Estimates from a network trained on simulations for possibly hypothetical materials.

Task: estimate the ML-r²SCAN+U result for rhombohedral Lu2MnSiO6 (space group R3, No. 146).
Answer: spontaneous magnetization 0.000 T

Q: What does ML-r2SCAN meta-GGA give for hexagonal Sr3P5 (0001) (space group P-6m2, No. 187)?
A: The scalar surface stress ½ Tr f (positive if tensile) is 0.38 N/m.